According to ML-r2SCAN meta-GGA, the (101) surface plane of GeMg3Mn2Te6 in Pnma has an ionization energy of 4.67 eV.
At the ML-r2SCAN meta-GGA level, WP2 on GaN(0001) shows an interface energy of 1.97 J/m².
According to ML-r2SCAN+rVV10, the (001) surface plane of Ge4MnOSe4 in P2/c has a surface energy of 0.24 J/m2.
According to ML-r2SCAN meta-GGA, the (11-20) surface plane of AgSbSnTe3 in P3m1 has a surface energy of 0.29 J/m2.